Surrogate-model predictions

Calculations on R-3m PtTe(0001) on Pm-3m CuAu3(110) with estimated r2SCAN+rVV10 yield a work of separation of 1.27 J/m2.
With estimated r2SCAN+rVV10, we obtain for a LiCoO2(0001)/Ca4Sb2O(001) junction a work of separation of 1.1 J/m2.
With estimated r2SCAN+rVV10, we obtain for a Fe(100)/orthorhombic BaTiO3(100) junction (remark: this method failed a lab check: work of separation) a work of separation of 3.21 J/m2.
Calculations on P-3m1 BaMg2Sb2(10-11) on R3c BiFeO3(11-20) with estimated r2SCAN+rVV10 yield a work of separation of 1.3 J/m2.
With estimated r2SCAN+rVV10, we obtain for Be(0001) on Ta2Si(101) (CuAl2 structure) (remark: this method has passed no lab check, and failed one on pairs that react) a work of separation of 3.59 J/m2.
Calculations on a hexagonal Co(0001)/triclinic HfZrO4(110) [baddeleyite (110)] junction with estimated r2SCAN+rVV10 (remark: this method failed a lab check: work of separation) yield a work of separation of 1.37 J/m2.
Calculations on a Na(100)/PdTe2(0001) junction with estimated r2SCAN+rVV10 yield a work of separation of 1.17 J/m2.
Calculations on Rh(001) in contact with PdSi(011) (MnP structure) with estimated r2SCAN+rVV10 (remark: this method has passed no lab check, and failed one on pairs that react) yield a work of separation of 4.15 J/m2.
With estimated r2SCAN+rVV10, we obtain for Pm-3m ZrRu(111) on P63/mmc Co(0001) a work of separation of 4.01 J/m2.
With estimated r2SCAN+rVV10, we obtain for a CuNbO3(110)/WSe2(0001) junction a work of separation of 0.35 J/m2.
With estimated r2SCAN+rVV10, we obtain for Al(111) on Pd2Si(11−21) (Fe2P structure) (remark: this method has passed no lab check, and failed one on pairs that react) a work of separation of 2.7 J/m2.
Calculations on a HfRu(110)/Mo2B(211) junction with estimated r2SCAN+rVV10 yield a work of separation of 4.6 J/m2.
Calculations on a CrB4(101)/Al(110) junction with estimated r2SCAN+rVV10 yield a work of separation of 2.37 J/m2.
With estimated r2SCAN+rVV10, we obtain for a NdAlO3(10-11)/PbSb2O6(11-20) junction a work of separation of 1.8 J/m2.
With estimated r2SCAN+rVV10, we obtain for a SnS(100)/RbAu(110) junction a work of separation of 0.57 J/m2.
Calculations on a Cu(100)/V2C(010) junction with estimated r2SCAN+rVV10 yield a work of separation of 3.51 J/m2.
Calculations on Fm-3m LaP(100) on P4/nmm PrOI(001) with estimated r2SCAN+rVV10 yield a work of separation of 0.35 J/m2.
With estimated r2SCAN+rVV10, we obtain for a Mo3B2(110)/NaInS2(10-11) junction (remark: this method failed a lab check: work of separation) a work of separation of 2.23 J/m2.
With estimated r2SCAN+rVV10, we obtain for an Ag(110)/Nb3Se4(10-10) junction a work of separation of 1.18 J/m2.
Calculations on a LaZn(110)/Cs2PtCl6(110) junction with estimated r2SCAN+rVV10 (remark: this method failed a lab check: work of separation) yield a work of separation of 1.5 J/m2.
With estimated r2SCAN+rVV10, we obtain for a δ-NbN(100)/HgCdTe2(100) [zincblende (110)] junction (remark: this method failed a lab check: work of separation) a work of separation of 0.94 J/m2.
With estimated r2SCAN+rVV10, we obtain for P63/mmc V2AlC(0001) on P-62m CaAgAs(10-10) (remark: this method failed a lab check: work of separation) a work of separation of 3.19 J/m2.
With estimated r2SCAN+rVV10, we obtain for a Ti2AlN(0001)/BeF2(10-10) junction (remark: this method failed a lab check: work of separation) a work of separation of 1.46 J/m2.
Calculations on Pnma Ni2Si(101) on P63/mmc Co(0001) with estimated r2SCAN+rVV10 yield a work of separation of 4.27 J/m2.